# Surrogate-model predictions

Q: What does ML-PBEsol give for Y3Nb4FeC8 [No. 166]?
A: The energy of the lowest non-ferromagnetic order relative to the ferromagnetic state is -7 meV per magnetic atom.

Q: What does ML-r2SCAN give for Ga2Zn [Cmme]?
A: The elastic modulus is 45.4 GPa.

Q: What does ML-r²SCAN+rVV10 give for the MoO3(100)/CoF2(100) interface?
A: The interface dipole barrier is 0.35 eV.

Q: What does ML-r2SCAN give for LuBi2Se4Cl [P4/mmm]?
A: The negative ratio of transverse to axial strain is 0.276.

Task: estimate the ML-r²SCAN+rVV10 result for La2O3-SnO2-B2O3-GeO2 glass (23.8 mol% La2O3, 21 mol% GeO2 and 16.1 mol% B2O3, balance SnO2) (remark: a learned potential made the glass).
Answer: mean bond length 2.157 Å

Q: What does ML-r2SCAN give for BaSrSnGeSb6 [P-4m2]?
A: The reflectance at 650 nm is 48.5 %.

Task: estimate the ML-r2SCAN result for a Ca2HfSnO6(10-14) slab [No. 146].
Answer: height of occupied surface states above the valence-band maximum (VBM) 0.65 eV

Q: What does ML-r²SCAN+U give for KNa2FeV2O8 [I4mm]?
A: The effective mass of conduction electrons within the a–b plane is 3.1 m0.

Q: What does ML-r²SCAN+rVV10 give for PbSi3O [No. 164]?
A: The elastic modulus is 99 GPa.

Task: estimate the ML-r2SCAN result for HgZn3Te4 [No. 31].
Answer: CB1–CB2 separation 0.36 eV

Q: What does ML-r2SCAN give for Sc2TiNi4As4 [No. 6]?
A: The D(EF) with spin-orbit interaction is 0.463 per eV per atom.

Task: estimate the ML-r2SCAN result for LaTa4Al8Cu6Ir10 [P21/m].
Answer: reflectance at 450 nm 49.4 %